Values estimated by a neural network for materials that may not exist:

| crystal | method | remark | EWF [eV] |
|---|---|---|---|
| largely disordered AuZr electrode on a-Al<sub>2</sub>O<sub>3</sub> | ML-DFT-r2SCAN | a learned potential made the glass; this method failed a lab check | 3.77 |
| crystalline Os3ZrC4 on amorphous Al2O3 with 7 O/nm² between them | ML-DFT-r2SCAN | a learned potential made the glass; this method failed a lab check | 4.67 |
| crystalline NbWC<sub>2</sub> electrode on a-SiO<sub>2</sub> | ML-DFT-r2SCAN | a learned potential made the glass; this method failed a lab check | 4.12 |
| crystalline BaIr on amorphous Al2O3 | ML-DFT-r2SCAN | a learned potential made the glass; this method failed a lab check | 3.24 |
| crystalline W<sub>3</sub>NbC<sub>4</sub> electrode on a-HfO<sub>2</sub> | ML-DFT-r2SCAN | a learned potential made the glass; this method failed a lab check | 4.17 |
| ScV electrode on a-ZrO<sub>2</sub> | ML-DFT-r2SCAN | a learned potential made the glass; this method failed a lab check | 3.60 |
| crystalline HfTiC<sub>2</sub> electrode on a-ZrO<sub>2</sub>, interfacial oxygen 7 nm⁻² | ML-DFT-r2SCAN | a learned potential made the glass; this method failed a lab check | 3.64 |
| crystalline Mo3Mg on amorphous SiO2 | ML-DFT-r2SCAN | a learned potential made the glass; this method failed a lab check | 3.88 |
| HfC electrode on a-HfO<sub>2</sub> | ML-DFT-r2SCAN | a learned potential made the glass; this method failed a lab check | 4.34 |
| Re<sub>3</sub>Pd electrode on a-Al<sub>2</sub>O<sub>3</sub>, interfacial oxygen 4.5 nm⁻² | ML-DFT-r2SCAN | a learned potential made the glass; this method failed a lab check | 5.11 |
| crystalline NbRe electrode on a-ZrO<sub>2</sub>, interfacial oxygen 7 nm⁻² | ML-DFT-r2SCAN | a learned potential made the glass; this method failed a lab check | 4.15 |
| crystalline NiOs electrode on a-Al<sub>2</sub>O<sub>3</sub>, interfacial oxygen 2 nm⁻² | ML-DFT-r2SCAN | a learned potential made the glass; this method failed a lab check | 5.11 |